Machine-learning estimates, not calculations

* ZnSe (space group F-43m), mobile interstitial Mn, q = +3, zinc-blende: ML-predicted HSE06 long-range migration barrier 0.92 eV
* Hf0.5Zr0.5O2 in hafnia's polar orthorhombic form, with Hf and Zr in alternate (001) planes, Li at an interstitial site as a nearest neighbour of one Na atom in place of a host Hf atom: ML-HSE06 (remark: shallow levels aren't counted) ε(+1/0) referenced to the valence band edge 0.8 eV
* β-Ga2O3, nearest-neighbour pair of substitutional La on the Ga site and substitutional Al on the Ga site: ML-HSE06 binding energy (positive if they attract) (Fermi level at the host's own trapped hole's level) 0.11 eV
* zinc-blende InP (space group F-43m), V_P vacancy paired with a C atom at an interstitial site: ML-estimated HSE06 (remark: shallow levels aren't counted) +2/+1 thermodynamic level (from VBM) 0.23 eV